Estimates, from a fitted model

Columns: ML-estimated second-order elastic constant C44 [GPa]; ML-estimated Young's modulus E [gigapascals]; ML-estimated thermal conductivity κ [W/(m K)]
CuAg4: 54, 93, 346
PbMg0.14Nb0.86O3: 52, 113, 1.24
Ho0.5Er0.5: 28.2, 67, 10.1
YAu3: 38.1, 90, 37.2
LiPbF3: 32.6, 74, 1.35
Pr4Ag2Se4S15: 20.0, 53, 0.86
Y2.95Nd0.05Ga5O12: 92, 230, 7.7
Ho3Rh2: 23.3, 63, 11.5
La3SbPb7O13: 27.2, 66, 0.97
Si0.1Xe0.9: 3.96, 6.9, 1.25
BiSbPdO6: 63, 152, 4.32
LiH4Co: 31.1, 87, 12.4
In0.048Al0.752Co6.32W0.88: 153, 260, 18.8
Co0.05Ni0.95F2: 47.2, 115, 7.5
SeI6: 7.7, 12.9, 0.60
HO3: 5.3, 18.0, 2.64
Ba5Bi3: 12.9, 37.7, 0.88
PO2: 16.5, 43.7, 5.0
Sn(WO4)2: 29.4, 80, 4.47
Ga3Co11: 70, 174, 29.0
Ba2Sn: 10.9, 27.8, 0.70
Sr2ScCoAsO3: 53, 128, 3.41
cubic Nb0.94Ta0.06N [No. 225]: 104, 392, 47.6
Y1.59Ag0.41O3: 61, 172, 4.05